Machine-learning estimates, not calculations

{"formula": "R-3m Ba3Nb2O8(0001)/Pnma LaInO3(110) junction", "xc": "ML-r²SCAN+rVV10", "work of separation (WoS) [J m⁻²]": 1.26}